Estimates, from a fitted model

Columns: ML-estimated minimum direct gap [electron volts]; ML-estimated thermal conductivity [W m⁻¹ K⁻¹]; ML-estimated bandgap [electronvolts]
In2Cu2Te2S2O13: 3.03 1.8 2.7
Rb5SiAsP2: 1.63 0.67 1.4
NbTl3S4: 2.65 0.45 2.2
Ba2FeRe0.5Cr0.5O6: 1.33 2.6 1.1
CsSnAs (P63mc, no. 186): 0.68 1.1 0.62
Rb2CoN2: 1.47 2.1 1.1
HgBi2Se4: 0.74 0.62 0.60
NdWN3 (R3c, no. 161): 2.09 6.2 1.2
Cs2B3SbO8: 5.24 1.9 4.4
FeCu2HgS4: 0.75 2.5 0.80
BiInS3: 1.86 0.8 1.4
Cu2Fe6O15: 0.89 5.8 0.75
K2AgSbCl6: 3.51 0.44 2.8
Sr3Ga2N4: 2.90 3.0 2.4
Sr0.1Ba1.9CdS3: 3.21 1.0 3.0
Rb3BiTe3: 1.45 0.52 1.3
SrTmLiSe3: 3.27 1.8 3.0
AgSe: 0.92 2.3 0.8
ZrIrBi: 1.21 6.5 1.1
VPdIn (F-43m, no. 216): 0.80 7.5 0.19
Ir0.94Si3As3Rh0.06: 1.46 8 1.2
Li2Mn2ZnGeSe6: 2.23 1.4 2.1
NdMoN3: 1.99 6.2 1.2
MoBr2N2O13: 3.59 1.4 3.3